# Learned estimates of DFT results for real and hypothetical materials (not first-principles results)

We ran ML-r²SCAN on Hf2SeN2F6 (space group P4/mbm) and found that its static k value is 10.
We ran ML-r2SCAN+rVV10 on In2ZnCaBaAs4 (space group C2/m) and found that its hole effective mass mp* is 0.4 m_e.
When RhV11 (space group Immm) is calculated with ML-r²SCAN, the estimated band gap is 0.0 eV.
We ran an ML model of the study of a defect (r2SCAN, against HSE06's band edges, with one trapped carrier's self-interaction removed) on a Cl substitutional on S in AuDyS2 (space group R-3m) (remark: further charges may be stable) and found that its formation energy of the defect with the Fermi level at mid-gap, under growth conditions that favour it is 1.4 eV.
We ran ML-r2SCAN+rVV10 with HSE06 band edges on Fd-3m ZnCr2O4(100) on I-42d CuPN2(101) and found that its VBO (film − the substrate) is -0.7 eV.
We ran ML-r²SCAN on a-As10Se90 (at.%) (remark: a learned potential made the glass) and found that its static relative permittivity εr is 9.
When a ZnIn2Se4(100)/Te(10-10) junction is calculated with ML-r2SCAN+rVV10 (remark: this method failed a lab check), the work of interfacial separation is 0.2 J/m^2.
When Ba0.5Ca0.5Hf0.25Sn0.75O3/SrHfO3 on Y0.5Bi0.5Sc0.25Lu0.75O3(001) is calculated with an ML model of a dielectric-dependent hybrid + spin-orbit coupling (remark: this method failed a lab check), the CBO (second layer − the first layer) is 1.6 eV.
We ran ML-r2SCAN+D3 on a-Si20As23Te57 (at.%) (remark: a learned potential made the glass) and found that its formation energy per atom (ΔEf) is 0.1 eV per atom.
We ran ML-r2SCAN+rVV10 on the PdTe2–MoSi2N4 monolayer interface and found that its unrelaxed separation energy per unit area is 0.3 J/m^2.
We ran ML-r²SCAN on ReTiCa2O6 (space group P21/c) and found that its bulk elastic modulus is 193 GPa.
We ran ML-r²SCAN on gallium arsenate(10-14) surface (space group P3121) and found that its surface energy σ is 0.9 J/m^2.
When Cu2V5GeP6O28 (space group Cmcm) is calculated with ML-r²SCAN, the electron effective mass is 11 m_e.
When Imma Zn2SnO4(101) [spinel (111)] on I4/mcm Ba3SiO5(001) is calculated with ML-r2SCAN+rVV10 with HSE06 band edges, the VBO (film − the substrate) is -1.5 eV.
We ran ML-r2SCAN+rVV10 on a-(SiO2)0.62(Na2O)0.266(MgO)0.114 (remark: a learned potential made the glass) and found that its formation energy per atom (E_form) is -2.8 eV per atom.
When a neutral O-site vacancy in lanthanum oxysulfate (space group C2/c) (O-rich limit) is calculated with ML-r²SCAN, the defect formation enthalpy ΔHf is 3.6 eV.
We ran ML-r²SCAN on CaAg5In (space group I-4m2) and found that its ωp is 5.2 eV.
When Pd5Zr4Ca (space group R32) is calculated with ML-r²SCAN, the elastic shear modulus is 28 GPa.
We ran ML-r²SCAN on Re in W at 600 K and found that its GB segregation free energy is -0.6 eV.
We ran ML-r2SCAN with hybrid band edges on the 4H-SiC–a-Sc0.8Ta0.2O1.24N0.31 interface (remark: a learned potential made the glass; this method failed a lab check) and found that its CBO (insulator − the semiconductor) is 0.1 eV.
When RhIrSeICl3 (space group P3m1) is calculated with ML-r2SCAN+rVV10, the hole effective mass mp* is 2.1 m_e.
We ran ML-HSE on indium phosphate(100) surface (space group Imma) (from the bulk band edges) and found that its IP is 9.1 eV.
We ran ML-r²SCAN on Ba2Na6ZnSi4O14 (space group I-42m) (at 300 K) and found that its lattice thermal conductivity without isotope scattering is 1.4 W/m-K.
We ran ML-r2SCAN+rVV10 with HSE06 band edges on the TiTe2–WSSe monolayer (Se side down) interface (remark: this method failed a lab check) and found that its φBn is 1.6 eV.
We ran ML-r²SCAN on Sr3Te4O11 (space group P-1) (remark: without LO-TO splitting) and found that its highest Γ-point phonon frequency is 795 cm⁻¹.
When ZrYB4(10-13) surface (space group P6/mmm) is calculated with ML-r²SCAN, the work function φ is 3.2 eV.
When amorphous Si64Mg20Sr16 oxynitride with 27% N is calculated with an ML model of a learned potential, the ρ_mass is 3.0 g/cc.
We ran ML-r2SCAN+rVV10 on Pd3Ti2 (space group I4/mmm) and found that its elastic shear modulus is 51 GPa.
We ran ML-r2SCAN+rVV10 on Cd6SiO8 (space group F-43m) and found that its bulk elastic modulus is 118 GPa.
When silver bismuthate (space group Fmmm) is calculated with ML-r²SCAN, the resistivity ρ at 300 K is 70 uOhm cm.
We ran ML-HSE06 + spin-orbit coupling on the interface of Ge0.875Sn0.125 with Al0.1875Ga0.8125As0.5625P0.4375, coherently strained to (110)-oriented AlAs (remark: this method failed a lab check) and found that its CBO (second layer − the first layer) is 0.4 eV.
We ran an ML model of the study of a defect (r2SCAN, against HSE06's band edges) on H in an interstitial position in V4CeO12 (space group P-6c2) (remark: further charges may be stable) and found that its formation energy of the defect with the Fermi level at mid-gap, under growth conditions that favour it is -0.5 eV.